Estimates from a network trained on simulations for known or invented materials (not calculations).

ML-DFT (r2SCAN) gives LaRh2Re2 (I4/mmm) a colour CIELAB (L*) of 79.9.